formula; space group; case; functional; estimated Eg,surf [eV]
FeOsSbO6; P-31c; (0001) surface; ML-r2SCAN+U; 0.5
HfZnF6; R-3, No. 148; (01-12) facet; ML-r2SCAN; 6.5
Tc2Sr3TeO9; P-3c1, No. 165; (0001) facet; ML-r2SCAN; 0.4
Bi2Se2IBr; P3m1; (01-11) surface; ML-r2SCAN+rVV10; 1.4